Surrogate-model predictions

Within ML-predicted HSE06, the complex formed by a substitutional titanium impurity at the indium site and a substitutional niobium impurity at the indium site in cubic In₂O₃ is found to have a binding energy Eb (positive means attraction) for Fermi level in the middle of the gap of -0.5 eV.
Within estimated HSE06, migration of the strontium interstitial in bixbyite Y₂O₃ (Ia3̄, #206) (charge state +2) is found to have a migration barrier of 1.83 eV.
Within ML-predicted HSE06, the complex formed by a substitutional chlorine impurity at the oxygen site and a substitutional arsenic impurity at the oxygen site in wurtzite ZnO (P6₃mc, #186) is found to have a binding energy Eb (positive means attraction) for As_O⁰ + Cl_O⁺¹ -> (As_O-Cl_O)⁺¹ of 0.16 eV.
Within ML-estimated HSE06, the complex formed by a substitutional beryllium impurity at the silicon site and a substitutional silver impurity at the silicon site in 3C-SiC (F4̄3m, #216) is found to have a binding energy Eb (positive means attraction) for Ag_Si⁻¹ + Be_Si⁻¹ -> (Ag_Si-Be_Si)⁻² of 0.33 eV.
The complex formed by a substitutional titanium impurity at the hafnium site and a substitutional tantalum impurity at the hafnium site in ferroelectric orthorhombic HfO₂ was studied in estimated HSE06 (remark: shallow levels aren't counted), where its (-1/-2) double acceptor level below the conduction band equals 0.87 eV.
The complex formed by substitutional selenium and substitutional scandium in diamond cubic Si was studied in ML-HSE06, where its binding energy Eb (positive means attraction) for Sc_Si⁻¹ + Se_Si⁺² -> (Sc_Si-Se_Si)⁺¹ equals 1.78 eV.
The complex formed by potassium at an interstitial site and a substitutional sulfur impurity at the oxygen site in wurtzite BeO was studied in ML-predicted HSE06, where its binding energy Eb (positive means attraction) for neutral pair from neutral constituents equals 0.74 eV.
Migration of the zirconium interstitial in zinc blende GaP (F4̄3m, #216) (charge state +4) was studied in surrogate r²SCAN, where its migration barrier equals 2.33 eV.
Within ML-estimated HSE06, the complex formed by a substitutional manganese impurity at the zinc site and a substitutional germanium impurity at the indium site in InGaZnO₄ (P2/m, #10) (ordered mixed crystal) is found to have a binding energy Eb (positive means attraction) for Fermi level at the valence band maximum of -0.65 eV.
Within estimated HSE06, the complex formed by a substitutional titanium impurity at the zirconium site and a substitutional phosphorus impurity at the zirconium site in baddeleyite (ZrO₂) (remark: shallow levels aren't counted) is found to have a (+2/+1) double donor level above the valence band of 0.46 eV.
La on Al's site next to Mg on Al's site in wurtzite AlN (P63mc) was studied in estimated HSE06, where its binding energy Eb (positive means attraction) for La_Al⁰ + Mg_Al⁰ -> (La_Al-Mg_Al)⁰ equals 0.54 eV.
The complex formed by the nitrogen self-interstitial and a substitutional sodium impurity at the gallium site in wurtzite GaN (P6₃mc, #186) was studied in ML-predicted HSE06 (remark: shallow levels aren't counted), where its (+1/0) donor level above the valence band equals 1.24 eV.
Within ML-estimated HSE06, the complex formed by nitrogen at an interstitial site and a substitutional titanium impurity at the hafnium site in HfSiO₄ (I4₁/amd, #141) is found to have a binding energy Eb (positive means attraction) for Fermi level at the valence band maximum of 0.85 eV.
Within estimated HSE06, Br on O's site next to Sn on Ga's site in beta-Ga2O3 (C2/m) is found to have a binding energy Eb (positive means attraction) for Br_O⁺¹ + Sn_Ga⁺¹ -> (Br_O-Sn_Ga)⁺² of -0.83 eV.
Ru migration by the interstitial mechanism in Al2O3 (C2/m) (θ-phase, charge +2) was studied in ML-HSE06, where its migration barrier equals 1.29 eV.
Within ML-HSE06, the complex formed by a vacant indium site and a substitutional scandium impurity at the indium site in zinc blende InP (remark: shallow levels aren't counted) is found to have a (0/-1) acceptor level above the valence band of 0.59 eV.